Estimated by a model fitted to DFT

{"compound": "polar orthorhombic HfO2", "space_group": "Pca21", "system": "single Y atom replacing Hf in the first coordination shell of P at a site normally held by O", "method": "surrogate HSE06", "binding energy with the Fermi level at the host's own trapped hole's level [eV]": 1.06}